Approximate values from a learned model for known or invented materials (not calculations):

| Formula | Method | Electron barrier [eV] |
|---|---|---|
| Pt(001) bonded to SnO2(100) (rutile structure) | ML-r²SCAN+rVV10 with HSE06 band edges | 0.15 |
| Ce(001) on Li3PO4(110) (lithiophosphate structure) | ML-r²SCAN+rVV10 with HSE06 band edges | 2.84 |
| Cd(0001) bonded to YF3(001) (β-YF3 structure) | ML-r²SCAN+rVV10 with HSE06 band edges | 4.01 |
| Mo(110) on GaN(10−10) (wurtzite structure) | ML-r²SCAN+rVV10 with HSE06 band edges | 1.13 |
| CuZn(110) bonded to Sb2O3(100) (valentinite structure) | ML-r²SCAN+rVV10 with HSE06 band edges | 1.25 |
| Os(0001) bonded to Zr-terminated SrZrO3(101) (orthorhombic perovskite structure) | ML-r²SCAN+rVV10 with HSE06 band edges | 2.34 |
| Pt(001) bonded to SrF2(110) (fluorite structure) | ML-r²SCAN+rVV10 with HSE06 band edges | 4.99 |
| Ir(111) bonded to BaWO4(001) (scheelite structure) | ML-r²SCAN+rVV10 with HSE06 band edges | 2.54 |
| Ni(001) bonded to ZnAl2O4(001) (spinel structure) | ML-r²SCAN+rVV10 with HSE06 band edges | 2.57 |
| Os(0001) bonded to KCl(110) (rock salt structure) | ML-r²SCAN+rVV10 with HSE06 band edges | 2.87 |
| Sb(0001) bonded to LiTaO3(10−10) (lithium niobate structure) | ML-r²SCAN+rVV10 with HSE06 band edges | 1.78 |
| TiN(001) on LiNbO3(11−20) (lithium niobate structure) | ML-r²SCAN+rVV10 with HSE06 band edges | 0.77 |
| Au(111) bonded to BaWO4(101) (scheelite structure) | ML-r²SCAN+rVV10 with HSE06 band edges | 3.88 |
| Sb(0001) bonded to MgTiO3(10−14) (ilmenite structure) | ML-r²SCAN+rVV10 with HSE06 band edges | 1.38 |
| Nb(110) on LaPO4(001) (monazite structure) | ML-r²SCAN+rVV10 with HSE06 band edges | 2.55 |
| Ag(111) on YPO4(100) (zircon structure) | ML-r²SCAN+rVV10 with HSE06 band edges | 3.57 |
| Ir(111) bonded to Ca-terminated CaSnO3(010) (orthorhombic perovskite structure) | ML-r²SCAN+rVV10 with HSE06 band edges | 1.00 |
| Sb(0001) on NaCl(001) (rock salt structure) | ML-r²SCAN+rVV10 with HSE06 band edges | 3.45 |
| RuAl(110) bonded to BaF2(111) (fluorite structure) | ML-r²SCAN+rVV10 with HSE06 band edges | 3.13 |
| NiAl(110) bonded to Nb2O5(100) (B-type pentoxide structure) | ML-r²SCAN+rVV10 with HSE06 band edges | 0.36 |
| Ni(111) bonded to InTaO4(010) (wolframite structure) | ML-r²SCAN+rVV10 with HSE06 band edges | 1.87 |
| W(110) bonded to GeO2(100) (rutile structure) | ML-r²SCAN+rVV10 with HSE06 band edges | 0.27 |
| Mo(110) on MgCO3(10−14) (calcite structure) | ML-r²SCAN+rVV10 with HSE06 band edges | 2.32 |